Surrogate-model predictions

Crystal, Theory, Remark, Ideal work of separation [J/m²]
I4/mmm TiAl3 (101)/Fm-3m Li3Sb (111), ML-predicted r2SCAN+rVV10, this method failed a lab check: work of separation, 1.29
P-43m Cu3VSe4 (110)/P4mm BaTiO3 (110), ML-predicted r2SCAN+rVV10, -, 0.83
Fd-3m ZnGa2O4 (111)/P6_3/mmc MoTe2 (0001), ML-predicted r2SCAN+rVV10, -, 0.63
P4_2/mnm CrO2 (100)/I4_1/amd YSi2 (001), ML-predicted r2SCAN+rVV10, -, 2.06
Bi(0001) on TiSi-ended Ti5Si3(10−11) (Mn5Si3 structure), ML-predicted r2SCAN+rVV10, "this method has passed no lab check, and failed one on pairs that react", 1.31
Pm-3m Ba3SnO (110)/Pm-3m NdCd (110), ML-predicted r2SCAN+rVV10, -, 1.05
Ce (001) bonded to Ti-ended Ti3SiC2 (0001), ML-predicted r2SCAN+rVV10, "this method has passed no lab check, and failed one on pairs that react", 2.81
Cmcm CsCuO(100) on Aea2 Si2CN4(100), ML-predicted r2SCAN+rVV10, -, 1.07
Fd-3m YNi2(111) on P63/mmc Ta2GaC(0001), ML-predicted r2SCAN+rVV10, -, 3.62
Ni (111) bonded to SrMoO3 (110), ML-predicted r2SCAN+rVV10, "this method has passed no lab check, and failed one on pairs that react", 2.07
Pm-3m ScAl3 (110)/R-3m CuFeO2 (01-12), ML-predicted r2SCAN+rVV10, this method failed a lab check: work of separation, 1.87
F-43m InP (110)/Pnma CaZrO3 (001), ML-predicted r2SCAN+rVV10, -, 1.19
R-3m GaGeTe(0001) on I-42d AgAlSe2(101), ML-predicted r2SCAN+rVV10, -, 0.22
Pnma HfSi (210)/Fm-3m BaSe (100), ML-predicted r2SCAN+rVV10, this method failed a lab check: work of separation, 0.74
P63/mmc SrAgP(10-14) on P212121 As2O5(100), ML-predicted r2SCAN+rVV10, -, 2.45
P-3m1 SnS2 (0001)/Cmc2_1 Ag2GeS3 (100), ML-predicted r2SCAN+rVV10, -, 0.25
Fm-3m Tl2PtCl6 (111)/F-43m BeS (111)A, ML-predicted r2SCAN+rVV10, -, 0.7
Fd-3m TiW(100) [bcc (100)] on Fm-3m Pt(110), ML-predicted r2SCAN+rVV10, -, 6.04
R-3c TeO3(0001) on Cmc21 Si2N2O(010), ML-predicted r2SCAN+rVV10, -, 3.03
Fm-3m Ag(100) on P4/nmm PrOBr(001), ML-predicted r2SCAN+rVV10, this method failed a lab check: work of separation, 0.42
Bi (0001) bonded to MoC (10−10), ML-predicted r2SCAN+rVV10, "this method has passed no lab check, and failed one on pairs that react", 0.89
C2/m Ta2Te3 (20-1)/Fm-3m Ir (111), ML-predicted r2SCAN+rVV10, -, 1.32
Fm-3m NdSe (100)/Pm-3m YPd3 (111), ML-predicted r2SCAN+rVV10, -, 1.97
F-43m ZnSe(110) on P-3m1 Ba5Ta4O15(0001), ML-predicted r2SCAN+rVV10, -, 0.34
Pm-3m Cu3Au (100)/Pm-3m PdCu3 (100), ML-predicted r2SCAN+rVV10, -, 4.28
P-31m Ta2N (0001)/C2/m Sc2Si2O7 (110), ML-predicted r2SCAN+rVV10, this method failed a lab check: work of separation, 1.82
Fm-3m LuS (100)/Fm-3m CaF2 (110), ML-predicted r2SCAN+rVV10, this method failed a lab check: work of separation, 1.18
P6_3/mmc Ti2AlN (0001)/F-43m ZnS (111)A, ML-predicted r2SCAN+rVV10, this method failed a lab check: work of separation, 2.49
R-3c Ni3C (11-23)/I4/m Nb5Te4 (100), ML-predicted r2SCAN+rVV10, -, 1.7
R-3m PdCoO2 (0001)/I4/mmm TiGa3 (101), ML-predicted r2SCAN+rVV10, -, 4.56
P6_3/mmc NiSb (10-11)/P6/mmm VB2 (10-12), ML-predicted r2SCAN+rVV10, -, 3.6
P4/mmm TaRu (111)/Pbam Ru5Si3 (110), ML-predicted r2SCAN+rVV10, -, 5.38